ML estimates:

ML-r2SCAN+rVV10 with HSE06 band edges predicts that a cubic YPd<sub>3</sub>(100)/fluorite-type HgF<sub>2</sub>(100) Schottky contact (remark: this method failed a lab check) has an electron barrier of -0.10 eV. ML-r2SCAN with HSE06 band edges predicts that Hf5Ga3 on AlGaN2(10-10) (remark: this method failed a lab check) has an electron barrier of 1.43 eV. ML-r2SCAN predicts that Ba3LiCu2Ge2 [Pbam] has a formation energy of -0.38 eV per atom. ML-r2SCAN+rVV10 with HSE06 band edges gives a hexagonal WC(10-10)/TiO<sub>2</sub>(101) (I4<sub>1</sub>/amd) Schottky contact (remark: this method failed a lab check) an electron barrier of 0.49 eV. ML-HSE06 + SOC predicts that the CdMgS (Cd fraction 0.3125)/SiGe (Ge fraction 0.96875) interface on a (001) Si substrate (remark: this method failed a lab check) has a hole barrier from the first layer into the second of -2.43 eV. ML-HSE06 predicts that Rb<sub>2</sub>TbBe<sub>4</sub>P<sub>2</sub>H<sub>7</sub> [Pm-3m] has an electronic permittivity of 4.58. ML-r2SCAN predicts that a neutral vacant Ge site (Va<sub>Ge</sub>) in Au<sub>2</sub>GeMoO<sub>6</sub> [C2/m] (Ge-rich conditions) has a formation energy of 6.23 eV. ML-r2SCAN+rVV10 with HSE06 band edges predicts that Bi(01-12)/ZrSe<sub>2</sub> monolayer (remark: this method failed a lab check) has an electron barrier of 0.24 eV. ML-r2SCAN+D3 gives amorphous Se<sub>65</sub>Ge<sub>30</sub>S<sub>5</sub> (remark: a learned potential made the glass) an estimated gap without tail states of 1.75 eV. ML-r2SCAN predicts that TlAu(IO<sub>3</sub>)<sub>4</sub> [C2] has an electron effective mass of 5.1 electron masses. ML-r2SCAN+U predicts that K<sub>2</sub>Ni(H<sub>2</sub>P<sub>2</sub>O<sub>7</sub>)<sub>2</sub>·2H<sub>2</sub>O [P-1] (temperature: 300 K) has an isotopically pure lattice thermal conductivity of 1.17 W/(m K). ML-r2SCAN gives Sr<sub>2</sub>Y<sub>3</sub>Al [Cm] a shear modulus of 17.9 GPa.